amorphous Sn59La41 oxide by ML-r²SCAN+rVV10 (remark: a learned potential made the glass) → density 6.38 g/cm3
amorphous Si52Ca33Al15 oxynitride with 48% N by ML-r²SCAN+rVV10 (remark: a learned potential made the glass) → density 2.91 g/cm3